Estimates for ideal, clean interfaces

Crystal	Theory	Remark	Result
hexagonal SrCuAs(10$\bar{1}$0) with a CsCl-type TlCl(100) overlayer	ML-r²SCAN+rVV10	-	work per unit area to separate the interface into two free surfaces 0.46 J/m^2
Cu$_3$Au(111) on top of ZnWO$_4$(010) (wolframite structure)	ML-r²SCAN+rVV10	this method failed a lab check: a work of adhesion's change between two substrates	reversible work per unit area to separate the interface into two free surfaces 0.77 J/m^2
Fm-3m Ag(110) on R-3m TlBiTe2(0001)	ML-r²SCAN+rVV10	this method failed a lab check: work of separation	work per unit area to separate the interface into two free surfaces 0.78 J/m^2
fcc Cu(110) with a hexagonal NbSe$_2$(0001) overlayer	ML-r²SCAN+rVV10	-	work per unit area to separate the interface into two free surfaces 1.59 J/m^2
Fm-3m Rh(110) on F-43m AlSb(110)	ML-r²SCAN+rVV10	this method failed a lab check: work of separation	work per unit area to separate the interface into two free surfaces 3.09 J/m^2
cubic C(100) with an orthorhombic ZrSi(010) overlayer	ML-r²SCAN+rVV10	this method failed a lab check: work of separation	work per unit area to separate the interface into two free surfaces 4.92 J/m^2
tetragonal Ag$_2$BaGeS$_4$(001) with a body-centered tetragonal In(001) overlayer	ML-r²SCAN+rVV10	this method failed a lab check: work of separation	work per unit area to separate the interface into two free surfaces 0.71 J/m^2
cubic Fe$_3$O$_4$(110) with a cubic FeCo(110) overlayer	ML-r²SCAN+rVV10	-	work per unit area to separate the interface into two free surfaces 2.94 J/m^2
ε-ZnO$_2$H$_2$(001) with a tetragonal SrO$_2$(001) overlayer	ML-r²SCAN+rVV10	-	work per unit area to separate the interface into two free surfaces 0.71 J/m^2
Fm-3m TiC(100) on R-3m KSmS2(10-14)	ML-r²SCAN+rVV10	this method failed a lab check: work of separation	work per unit area to separate the interface into two free surfaces 0.66 J/m^2
orthorhombic MgTi$_2$O$_5$(110) with a tetragonal TiAl$_3$(112) overlayer	ML-r²SCAN+rVV10	this method failed a lab check: work of separation	work per unit area to separate the interface into two free surfaces 1.4 J/m^2
L12 ThRh$_3$(111) with an antiperovskite Ti$_3$AlN(111) overlayer	ML-r²SCAN+rVV10	-	work per unit area to separate the interface into two free surfaces 4.72 J/m^2
cubic CdSe(100) with a tetragonal Sr$_2$TiO$_4$(001) overlayer	ML-r²SCAN+rVV10	-	work per unit area to separate the interface into two free surfaces 0.64 J/m^2
C15 NdPt$_2$(110) with a cubic LaRu$_2$(100) overlayer	ML-r²SCAN+rVV10	-	work per unit area to separate the interface into two free surfaces 3.53 J/m^2
Pm-3n Nb3Au(100) on I4/m Nb5Te4(110)	ML-r²SCAN+rVV10	-	work per unit area to separate the interface into two free surfaces 1.87 J/m^2
R-3m Sb(0001) on P-62m CaAgAs(0001)	ML-r²SCAN+rVV10	this method failed a lab check: work of separation	work per unit area to separate the interface into two free surfaces 0.54 J/m^2
Na(110) on MoN(10−10) (δ-MoN structure)	ML-r²SCAN+rVV10	this method has passed no lab check, and failed one on pairs that react	reversible work per unit area to separate the interface into two free surfaces 1.36 J/m^2
orthorhombic Ta$_5$B$_6$(010) with a rock-salt HoAs(100) overlayer	ML-r²SCAN+rVV10	-	work per unit area to separate the interface into two free surfaces 2.18 J/m^2
antifluorite Mg$_2$Si(110) with a monoclinic MoO$_2$(100) overlayer	ML-r²SCAN+rVV10	this method failed a lab check: work of separation	work per unit area to separate the interface into two free surfaces 1.54 J/m^2
orthorhombic OsAs$_2$(010) with an orthorhombic BaCO$_3$(001) overlayer	ML-r²SCAN+rVV10	-	work per unit area to separate the interface into two free surfaces 0.34 J/m^2
rhombohedral Bi$_2$GeTe$_4$(0001) with a trigonal Ti$_3$O(0001) overlayer	ML-r²SCAN+rVV10	this method failed a lab check: work of separation	work per unit area to separate the interface into two free surfaces 1.9 J/m^2
CuAu(101) on top of W$_2$B(101) (CuAl2 structure)	ML-r²SCAN+rVV10	this method has passed no lab check, and failed one on pairs that react	reversible work per unit area to separate the interface into two free surfaces 3.55 J/m^2
hexagonal Mg(10$\bar{1}$0) with a cubic TiN(100) overlayer	ML-r²SCAN+rVV10	-	work per unit area to separate the interface into two free surfaces 1.12 J/m^2
tetragonal Ba$_4$As$_2$O(101) with a cubic YbHg(110) overlayer	ML-r²SCAN+rVV10	this method failed a lab check: work of separation	work per unit area to separate the interface into two free surfaces 1.04 J/m^2
Pt(001) on top of N-terminated Ta$_2$N(11$\bar{2}$1) (ε-Fe2N structure)	ML-r²SCAN+rVV10	this method has passed no lab check, and failed one on pairs that react	reversible work per unit area to separate the interface into two free surfaces 3.3 J/m^2
Fm-3m Pt(110) on P2/c InNbO4(010)	ML-r²SCAN+rVV10	this method failed a lab check: work of separation	work per unit area to separate the interface into two free surfaces 1.48 J/m^2
Fd-3m C(100) on R-3m MgCN2(01-12)	ML-r²SCAN+rVV10	-	work per unit area to separate the interface into two free surfaces 1.52 J/m^2
Sr(111) on KTaO3(110) (cubic perovskite structure)	ML-r²SCAN+rVV10	this method failed a lab check: a work of adhesion's change between two substrates	reversible work per unit area to separate the interface into two free surfaces 1.15 J/m^2
L-Mg$_2$NF(001) with a tetragonal BaO$_2$(110) overlayer	ML-r²SCAN+rVV10	-	work per unit area to separate the interface into two free surfaces 1 J/m^2
γ′-Cu$_3$Al(100) with a hexagonal Mg(0001) overlayer	ML-r²SCAN+rVV10	-	work per unit area to separate the interface into two free surfaces 2.08 J/m^2
Pm-3m FeRh(111) on P21/c Co2Al9(101)	ML-r²SCAN+rVV10	-	work per unit area to separate the interface into two free surfaces 3.8 J/m^2
Pnma ZrPtGe(001) on P6/mmm MgB2(10-10)	ML-r²SCAN+rVV10	-	work per unit area to separate the interface into two free surfaces 3.52 J/m^2